Approximate values: calculated results with some random noise added.

The approximate r²SCAN result for the E_b for Si_Hf^{0} + Sr_Hf^{0} → (Si_Hf-Sr_Hf)^{0} (positive means attraction) of a silicon–strontium defect pair (SiHf–SrHf) in monoclinic HfO2 (P2_1/c) (remark: the host may rearrange around Si_Hf–Sr_Hf(0); the host may rearrange around Sr_Hf(0)) is about 1.80 eV.
Turning to substitutional Bi on Ge or Si sites at the Si/Si0.75Ge0.25(001) heterointerface (1.66 × 10¹⁴ atoms per square centimeter) (remark: the alloy is an ordered stand-in), the approximate HSE energy to transfer the dopant from the Si0.75Ge0.25 interior to the interface amounts to about 0.0 eV.
The predicted valence band offset of BN with respect to Pr2O2Se for Pr2O2Se (0001) covered by zinc-blende BN (110) (remark: 4f levels left out), using approximate r2SCAN+rVV10 with HSE06 band edges, is about -0.8 eV.
Estimated trap depth E_c − E_t (+2/+1) for an aluminum–vacancy defect pair (AlSi–VO) in O4 Si1 Zr1 (I4_1/amd) (approximate HSE): 6.16 eV.
